Estimates, from a fitted model

ML-estimated Vickers hardness [HV]:
BaSn4Sb3: 184
tetragonal Ba3 Co1 Nb1 O7 (space group I4/mmm, No. 139): 671
Pd3 Si1: 473
YCl4: 90
Hf6SiSn3C4: 579
Mo2 Ru1 Si2: 1179
Cr1 Hf1 Nb1 Ti1 Zr1: 436
ErRhCoSi: 874
Mn0.5Hf0.5B2: 2197
Li1 Nb1 Ta1 Ti1 V1: 414
Au5 Pb1: 172
S1 Sb1: 102
Ti0.58V0.42C: 3410
Nb1 S1 Sn1 Ta1 W1: 562
cubic C2 Co1 Ta1 (space group Fm-3m, No. 225): 1683
N2 Nb5: 1105
Gd1 Sb6: 167
V0.4Sr0.6P2: 534
Ti0.56Ni1.44: 531
Mn2 Nd2 O7: 1191
Sc0.91Yb0.09BO3: 822
Al0.7632Os0.0848Ge0.164Ni0.988: 480
Co1 Mo1 N2: 1304
Ag1 Gd1 S3 Sr1: 218